amorphous Hf0.7Ge0.3O2 on 4H-SiC | ML-r²SCAN with hybrid band edges (remark: a learned potential made the glass; this method failed a lab check) | conduction band offset (barrier for electrons): 0.83 eV
Al0.5Sn0.5O1.5N0.17 in contact with single-layer MoTe2 | ML-r²SCAN with hybrid band edges (remark: a learned potential made the glass; this method failed a lab check) | conduction band offset (barrier for electrons): -0.53 eV
Sm0.7Ta0.3O1.8 in contact with GaN | ML-r²SCAN with hybrid band edges (remark: a learned potential made the glass; this method failed a lab check; 4f levels left out) | conduction band offset (barrier for electrons): 1.61 eV
amorphous Nd0.9Be0.1O1.45 on InGaAs2 | ML-r²SCAN with hybrid band edges (remark: a learned potential made the glass; this method failed a lab check; 4f levels left out) | conduction band offset (barrier for electrons): 2.61 eV
amorphous Ta0.9Hf0.1O2.45 on InGaAs2 | ML-r²SCAN with hybrid band edges (remark: a learned potential made the glass; this method failed a lab check) | conduction band offset (barrier for electrons): 2.07 eV
Ta0.8Ba0.2O2.2 in contact with SiGe3 | ML-r²SCAN with hybrid band edges (remark: a learned potential made the glass; this method failed a lab check) | conduction band offset (barrier for electrons): 1.55 eV
Lu0.9Zr0.1O1.55 in contact with Ge | ML-r²SCAN with hybrid band edges (remark: a learned potential made the glass; this method failed a lab check) | conduction band offset (barrier for electrons): 2.69 eV
In0.8Mg0.2S1.4 in contact with single-layer WSe2 | ML-r²SCAN with hybrid band edges (remark: a learned potential made the glass; this method failed a lab check) | conduction band offset (barrier for electrons): -0.04 eV
Ga0.8Nd0.2O1.5 in contact with single-layer WS2 | ML-r²SCAN with hybrid band edges (remark: a learned potential made the glass; this method failed a lab check; 4f levels left out) | conduction band offset (barrier for electrons): 0.68 eV
amorphous InLaO3 on monolayer MoS2 | ML-r²SCAN with hybrid band edges (remark: a learned potential made the glass; this method failed a lab check) | conduction band offset (barrier for electrons): 1.83 eV
Sr0.9Ca0.1O1.19N0.51 in contact with 4H-SiC | ML-r²SCAN with hybrid band edges (remark: a learned potential made the glass; this method failed a lab check) | conduction band offset (barrier for electrons): -0.79 eV
HfO2 in contact with SiGe | ML-r²SCAN with hybrid band edges (remark: a learned potential made the glass; this method failed a lab check) | conduction band offset (barrier for electrons): 2.03 eV
ScBO3 in contact with Si | ML-r²SCAN with hybrid band edges (remark: a learned potential made the glass; this method failed a lab check) | conduction band offset (barrier for electrons): 2.08 eV
Ti0.9Tb0.1O1.95 in contact with single-layer MoS2 | ML-r²SCAN with hybrid band edges (remark: a learned potential made the glass; this method failed a lab check; 4f levels left out) | conduction band offset (barrier for electrons): 0.62 eV
La0.8Ta0.2O1.7 in contact with single-layer MoS2 | ML-r²SCAN with hybrid band edges (remark: a learned potential made the glass; this method failed a lab check) | conduction band offset (barrier for electrons): 3.62 eV
YO1.29N0.14 in contact with single-layer MoS2 | ML-r²SCAN with hybrid band edges (remark: a learned potential made the glass; this method failed a lab check) | conduction band offset (barrier for electrons): 3.05 eV